Compound, Space group, System, Method, Result
C3H10Cl5Au2N, P-1, -, ML-r2SCAN+rVV10, cohesion energy calculated with SO coupling 3.49 eV/atom
YRhSe, P213, -, ML-r2SCAN, ΘD from the first moment of the phonon DOS 273 K
CaAlNbO5, Cc, -, ML-r2SCAN+U, Debye characteristic temperature 559 K
ordered Ba0.5Sr0.5NaCdBi, F-43m, -, ML-r2SCAN+rVV10, cohesive energy 2.36 eV/atom
LaPtIn, P-62m, -, ML-r2SCAN, ρλ figure of merit along the worst transport axis 22.1 ×10⁻¹⁶ Ω m²
Cu2BeSnSe4, Pmn21, -, ML-r2SCAN, κ_min 0.658 W/m-K
RbZn4, I4/mmm, -, ML-r2SCAN, elastic tensor component C11 53 GPa
NPt3Re2, P4/mbm, -, ML-r2SCAN, ΔEf with SOC -0.07 eV/atom
CaGe3, Pm-3m, -, ML-r2SCAN, inverse volume compressibility 62 GPa
Y2PdIrIn4, Amm2, -, ML-r2SCAN, Debye characteristic temperature 242 K
Ba3O2Te, Immm, for T = 300 K, ML-r2SCAN+rVV10, Wigner coherence term as a percentage of total κL 9.3
tetragonal terbium pyrogermanate, -, -, ML-r2SCAN, effective mass of holes in the a–b plane 13.8 m₀